Approximate values from a learned model for materials that may not exist

We ran ML-r2SCAN with HSE06 band edges on O vacancy in Ca4Nb2O9 (P-3c1) (remark: further charges may be stable) and found that its donor level (0/+) above Ev is 3.89 eV.
When Br on the S site (Br_S) in Au2SrS2 (I41/amd, no. 141) is calculated with ML-HSE06 hybrid DFT (remark: further charges may be stable), the donor level (0/+) above Ev is 1.64 eV.
We ran ML-HSE06 hybrid DFT on W on the Nb site (W_Nb) in Nb3Bi7O18 (P1, no. 1) (remark: further charges may be stable) and found that its donor level (0/+) above Ev is 2.75 eV.
We ran ML-r2SCAN with HSE06 band edges on Pt on S's site in Sr2Al2S5 (Ima2) (remark: further charges may be stable) and found that its donor level (0/+) above Ev is 1.06 eV.
We ran ML-r2SCAN+rVV10 with HSE06 band edges on Se on the As site (Se_As) in ScBa3As3 (P21/c, no. 14) (remark: further charges may be stable) and found that its donor level (0/+) above Ev is 1.70 eV.
When Br on the Te site (Br_Te) in Cu2SrTe2 (Pnma, no. 62) is calculated with ML-HSE06 hybrid DFT (remark: further charges may be stable), the donor level (0/+) above Ev is 1.30 eV.
When F on the O site (F_O) in AgVO3·H2O (Pnma, no. 62) is calculated with ML-HSE06 hybrid DFT (remark: further charges may be stable), the donor level (0/+) above Ev is 1.64 eV.
When interstitial S in RbBS3 (P21/c) is calculated with ML-DD-RSH-CAM (remark: further charges may be stable), the donor level (0/+) above Ev is 0.89 eV.